Surrogate-model predictions

As(i), q = +1 in HfSiO4 (I41/amd) (zircon-type) was studied in ML-estimated HSE06, where its migration barrier equals 0.73 eV.

The +2 state of Zr_int in In2O3 (Ia-3) (bixbyite) was studied in ML-estimated r2SCAN, where its kinetic barrier to long-range diffusion equals 1.81 eV.

A complex of a Lu_Hf substitution and Mo replacing a Hf atom in polar orthorhombic HfO2 was studied in ML-predicted HSE06, where its binding energy, neutral complex from neutral partners equals 2.88 eV.

The Sr_Hf-Ti_Hf complex in HfZrO4 (Pc) (an ordered alloy) was studied in ML-HSE06, where its binding energy (positive if they attract) (Sr_Hf(-2) + Ti_Hf(-2) → Sr_Hf–Ti_Hf(-4)) equals -0.52 eV.

Substitutional S on the O sublattice next to a vacant Al site in θ-Al2O3 was studied in ML-predicted HSE06, where its binding energy of the pair in charge state +4 equals 7.5 eV.

Within ML-estimated HSE06, the nearest-neighbour pair of a single Cu atom replacing Ga and a single O interstitial in β-Ga2O3 (C2/m) is found to have a charge-conserving binding energy for Cu_Ga(+1) + O_i(+1) → Cu_Ga–O_i(+2) of 0.72 eV.

Within ML-estimated r2SCAN, rhenium migration by the interstitial mechanism in GaN (P63mc) (wurtzite, charge +4) is found to have a migration barrier of 1.7 eV.

Interstitial H beside Al on the Si site in quartz (SiO2) (P3221) was studied in ML-estimated HSE06 (remark: shallow levels aren't counted), where its thermodynamic charge transition level (+1/0) from the valence band equals 0.15 eV.

Interstitial Cr next to interstitial N in 4H-SiC was studied in ML-HSE06, where its fixed-charge binding energy (q = +1) equals 2.16 eV.

Within surrogate HSE06, interstitially diffusing Mn carrying total charge 0 in AlN (P63mc) (wurtzite) is found to have a long-range migration barrier of 1.16 eV.

The first-neighbour pair formed by substitutional S on the O site and Si at a site normally held by Zr in monoclinic ZrO2 (P21/c) was studied in ML-HSE06 (remark: shallow levels aren't counted), where its +6/+4 level, VBM-referenced equals 0.8 eV.

The first-neighbour pair formed by the Fe interstitial and one O atom in an interstitial position in zircon, ZrSiO4 was studied in ML-HSE06 (remark: shallow levels aren't counted), where its position of the +1/0 level above the VBM equals 2.77 eV.

One Mg atom in place of a host Ti atom next to substitutional N on the O site in tetragonal SrTiO3 (I4/mcm) was studied in surrogate HSE06, where its binding energy (attraction positive) for Mg_Ti(-2) + N_O(-1) → Mg_Ti–N_O(-3) equals -0.38 eV.

Within ML-predicted HSE06, the N_As-Si_Ga pair in In0.5Ga0.5As, with In and Ga in alternate (001) planes (the real alloy is mostly random) is found to have a binding energy of the pair in charge state +1 of -0.03 eV.

The complex formed by bismuth on a lattice site and interstitial vanadium in Si was studied in estimated HSE06 hybrid DFT, where its binding energy (positive if they attract) (Fermi level at mid-gap) equals -0.15 eV.

The Na_Cd-F_i complex in zinc-blende CdTe was studied in surrogate HSE06, where its binding energy for Na_Cd(-1) + F_i(+1) → Na_Cd–F_i(0) equals 0.68 eV.

Gallium at an oxygen site paired with substitutional phosphorus on the germanium sublattice in alpha-quartz GeO2 (P3121) was studied in surrogate HSE06 (remark: shallow levels aren't counted), where its transition level for 0/-2 relative to the VBM equals 5.35 eV.

Within estimated HSE06, interstitial Be beside a Cu atom occupying a Be site in wurtzite BeO (remark: shallow levels aren't counted) is found to have a transition level for +1/-1 relative to the VBM of 7.08 eV.

One Re atom in place of a host Ga atom adjacent to Se substituting for As in zinc-blende GaAs was studied in ML-predicted HSE06, where its energy released by the reaction Re_Ga(0) + Se_As(+1) → Re_Ga–Se_As(+1) equals 0.3 eV.

Within surrogate HSE06, the first-neighbour pair formed by one Na atom in an interstitial position and C at an interstitial site in SiGe, ordered as zinc blende (the real alloy is random) (remark: shallow levels aren't counted) is found to have a transition level above valence band (0/-1) of 0.64 eV.

Interstitial H with substitutional Re on the Si site as its nearest neighbour in β-Si3N4 was studied in estimated HSE06, where its association energy for Re_Si(+1) + H_i(+1) → Re_Si–H_i(+2) equals -0.55 eV.

Interstitial Au atoms in charge state +1 in YF3 (Pnma) (orthorhombic) was studied in surrogate r2SCAN, where its kinetic barrier to long-range diffusion equals 1.15 eV.

Ba on the Zn sublattice in the first coordination shell of substitutional C on the O site in wurtzite ZnO was studied in ML-predicted HSE06, where its binding energy (positive if they attract) (Ba_Zn(0) + C_O(+4) + h⁺ → Ba_Zn–C_O(+5)) equals 1.38 eV.

Beryllium replacing a magnesium atom paired with a sodium atom at an interstitial site in rock-salt MgO was studied in ML-HSE06, where its binding energy (positive if they attract) (Be_Mg(0) + Na_i(+1) → Be_Mg–Na_i(+1)) equals 0.49 eV.